# ML estimates for known or invented materials

trigonal MgHgSeS [#156], (01-11) surface by ML-r2SCAN+rVV10 → VBM depth below vacuum 5.8 eV
cubic Ga (gallium) [#225], isolated In solute atom by ML-DFT-r2SCAN → solution energy E_sol (elemental solute reference) 0.5 eV
film of Mg3La on ZnS(110) by ML-r2SCAN with HSE06 band edges (remark: this method failed a lab check) → n-type Schottky barrier 0.9 eV
cubic TiRuPtZn [#216] by ML-DFT-r2SCAN → bulk modulus 224 GPa
In0.0625Al0.9375As/In0.25Al0.75N on AlN(0001) by ML-HSE06 with spin–orbit coupling (remark: this method failed a lab check) → valence band offset ΔE_v (positive if lower in In0.25Al0.75N) 0.8 eV
orthorhombic AuPtSi [#62], Pt_i migration, path: the easiest by ML-r2SCAN on a learned potential's paths → diffusion barrier 0.6 eV
monoclinic Sr6Y2Ga4O15 [#5], substitutional Li impurity at the Sr site by ML-DD-RSH-CAM (remark: further charges may be stable) → (+/0) donor level above the valence band 1.5 eV
cubic Te3As4 [#215] by ML-r2SCAN+rVV10 → average LTC at room temperature excluding isotope scattering, from r2SCAN Boltzmann transport calculations 1.6 W/m-K
MoN [Pm-3m], neutral N vacancy, N-rich by ML-DFT-r2SCAN → formation energy 2.0 eV
In0.5625Al0.0625Ga0.375As–In0.4375Al0.5625As0.5P0.5 heterointerface, pseudomorphic on In0.75Al0.25As(001) by ML-HSE06 with spin–orbit coupling (remark: this method failed a lab check) → valence band offset ΔE_v (positive if lower in In0.4375Al0.5625As0.5P0.5) 0.3 eV
film of Ti2N on InGaAs2(110) by ML-DFT-r2SCAN → interface energy E_int 0.9 J/m²
triclinic K3P3SeCl3O7F6 [#2] by ML-DFT-HSE06 → estimated band gap 2.8 eV
TaN(100) contact to monolayer MoSSe (Se side down) by ML-r2SCAN+rVV10 → unrelaxed separation energy per unit area 1.2 J/m²
monoclinic Rb2NbAl4SbO12 [#8] by ML-DFT-HSE06 → clamped-ion dielectric permittivity ε(∞) 2.9
orthorhombic MgMnSb3 [#63], (110) surface by an ML model of the study of adsorption in HSE06 (starting from r2SCAN's structures) → HSE06 adsorption energy of N 0.7 eV
film of Fe5Si3 on InAs(100) by ML-DFT-r2SCAN → interface energy E_int 1.8 J/m²